A fitted model's guesses.

According to ML-r²SCAN+U, Ni6FeO7 (#2) has a cV(298 K) of 0.54 J/(g K).
At the ML-r2SCAN level, Pd2As2O7 (C2/c) shows a cV(298 K) of 0.42 J/(g K).
According to ML-r²SCAN+rVV10, Ag2In2Te3S (#5) has a cV(298 K) of 0.22 J/(g K).
At the ML-r2SCAN level, Hg3BeS4 (#31) shows a cV(298 K) of 0.24 J/(g K).
At the ML-r²SCAN+U level, NaNiLa2(CO3)4F (#129) shows a cV(298 K) of 0.55 J/(g K).
At the ML-r2SCAN level, ScHfSbO6 (#102) shows a cV(298 K) of 0.38 J/(g K).
According to ML-r2SCAN, Ba15SrSc4Ag3P17 (#12) has a cV(298 K) of 0.30 J/(g K).
According to ML-r2SCAN, Fe9Ru3Au2 (P63/mcm) has a cV(298 K) of 0.27 J/(g K).
According to ML-r2SCAN, TlAuF4 (#140) has a cV(298 K) of 0.28 J/(g K).
According to ML-r2SCAN, LiInAs2O7 (#5) has a cV(298 K) of 0.52 J/(g K).
According to ML-r2SCAN, KLiO (#62) has a cV(298 K) of 1.0 J/(g K).
According to ML-r2SCAN, Zn3Lu2(SeO3)6 (#167) has a cV(298 K) of 0.42 J/(g K).
According to ML-r2SCAN, Mn9Se8 (#115) has a cV(298 K) of 0.36 J/(g K).
At the ML-r2SCAN level, AgSmMo2O8 (#82) shows a cV(298 K) of 0.39 J/(g K).
At the ML-r²SCAN+rVV10 level, Ag2MgSnSe2S2 (#147) shows a cV(298 K) of 0.32 J/(g K).
At the ML-r2SCAN level, InBi2AsO4 (#31) shows a cV(298 K) of 0.25 J/(g K).
At the ML-r2SCAN level, Ag4SnP10 (R3m) shows a cV(298 K) of 0.38 J/(g K).
According to ML-r2SCAN, Ca3Sb (#164) has a cV(298 K) of 0.40 J/(g K).
According to ML-r2SCAN, Al2CO (#33) has a cV(298 K) of 0.79 J/(g K).
At the ML-r²SCAN+rVV10 level, CaLaAgS3 (#11) shows a cV(298 K) of 0.37 J/(g K).
According to ML-r²SCAN+rVV10, PaOBr3 (C2/m) has a cV(298 K) of 0.24 J/(g K).
According to ML-r²SCAN+rVV10, Mg3S2Cl2 (I213) has a cV(298 K) of 0.77 J/(g K).
According to ML-r2SCAN, Ga8BiSb7 (#96) has a cV(298 K) of 0.24 J/(g K).
According to ML-r²SCAN+rVV10, Ti(NH3)F4 (#166) has a cV(298 K) of 1.0 J/(g K).